Machine-learning estimates, not calculations

| crystal | symmetry | case | method | migration barrier [eV] |
|---|---|---|---|---|
| SiC | P6₃mc, hexagonal | lutetium–vacancy pair moving on the carbon sublattice, 4H, q=-2 | ML-predicted HSE06 | 4.35 |